CeCu2Ge2 (I4/mmm); ML-r2SCAN meta-GGA; 33 component of the elastic stiffness tensor in Voigt notation 167 GPa
Ba<sub>6</sub>Cu<sub>4</sub>Sb<sub>9</sub>As<sub>2</sub> (R-3m); ML-r2SCAN meta-GGA; 33 component of the elastic stiffness tensor in Voigt notation 77 GPa
Rb3Np2PuS6 (C2/m); ML-r2SCAN+rVV10; 33 component of the elastic stiffness tensor in Voigt notation 71 GPa
Gd2Mg2AgPt2F17 (P-1); ML-r2SCAN meta-GGA; 33 component of the elastic stiffness tensor in Voigt notation 86 GPa